Estimated by a model fitted to DFT

{"formula": "bixbyite In2O3", "sg": "Ia-3", "case": "Cd on In's site next to S on O's site", "xc": "estimated HSE", "binding energy (positive if they attract) (Fermi level at mid-gap) [eV]": 1.51}